Output of a DFT surrogate for real and hypothetical materials (not first-principles results).

ML-r2SCAN+rVV10 run on Ni15PtGe4 [P4/mmm] finished: estimated band-gap energy = 0.00 eV